Machine-learning estimates, not calculations

## Pnma PbBr2(001) with a P6_422 TaSi2(10-11) overlayer
surrogate r²SCAN+rVV10 results
remark: this method failed a lab check: work of separation
work of separation: 0.8 J/m²